Estimates, from a fitted model

Columns: ML-estimated thermal conductivity [W/(cm K)]; ML-estimated volume per atom [Å³]
RbLaTe3 | 0.029 38.1
As2Cr | 0.064 16.08
TaSbPt | 0.049 19.80
PbS0.9O0.1 | 0.014 25.6
PAs0.25Sb0.75 | 0.032 23.2
Ca2.88Fe0.0855Cu0.0045Mn0.03Ga2Si3O12 | 0.054 10.78
YPPd | 0.031 18.02
Cu3NbS3.33Se0.67 (P-43m) | 0.030 20.5
Mo4O11.7F0.3 | 0.037 13.55
CoTmSb | 0.024 19.69
Cd0.1Mn0.9Te | 0.016 26.9
SmAgSeTe | 0.0075 27.2
Ca2AlCu2 | 0.42 21.7
Sr2.76Ba0.24GaSb3 | 0.009 33.6
KBiTe2 | 0.0078 36.3
LiY0.15Lu0.85F4 | 0.039 11.65
Fe2Si2O7 | 0.075 11.01
Co3V3TmCeO15 | 0.025 12.39
Nd2Si2S7 | 0.010 22.7
GdSbPt | 0.028 23.6
LuMgBi (F-43m) | 0.037 26.6
YHO2 | 0.049 11.12
Pb0.69Sn0.31S | 0.0070 25.5
Cs0.95Rb0.05Na2I3 | 0.0061 40.7
BeAl1.98Cr0.02O4 | 0.29 8.17
NBr | 0.020 28.0
Na0.82Ag0.18InSe2 | 0.009 26.7
Cr2LiI7 | 0.008 32.6
Li0.55Ag0.4Al0.98In0.02Te2 (I-42d) | 0.013 29.4
AlAs0.1N0.9 | 0.21 11.39
CeOBiTe2 | 0.0071 27.1
WNiTm | 0.13 17.39